Machine-learning estimates, not calculations

ML-estimated HSE run on ferroelectric orthorhombic hafnium(IV) oxide, Cr-Zr pair (Cr_i–Zr_Hf) finished: binding energy (energy released on pairing) for Fermi level in the middle of the gap = 0.06 eV
estimated HSE run on diamond cubic elemental silicon, Bi-Al pair (Bi_Si–Al_Si) finished: binding energy (energy released on pairing) for Fermi level at the conduction band minimum = 0.64 eV
surrogate HSE run on θ-aluminum(III) oxide, Zr-Ge pair (Zr_Al–Ge_Al) (remark: shallow levels aren't counted) finished: ε(-/2-) − E_v = 6.19 eV
ML-r²SCAN run on diindium trioxide (In2O3) [Ia-3, no. 206], migration of the Mn interstitial, bixbyite, +4 charge state finished: migration barrier = 1.45 eV